Properties predicted by machine learning for real and hypothetical materials (not simulated directly)

According to ML-r2SCAN+rVV10, Ta₅B₆(111)/Sb₂Se₃(100) (remark: this method failed a lab check) has a work of separation W_sep of 1.60 J/m^2.
According to ML-HSE06 hybrid DFT, tetragonal Cs₂CdSnTe₄(100) surface in I-4, no. 82 (from the bulk band edges) has an ionization potential of 5.54 eV.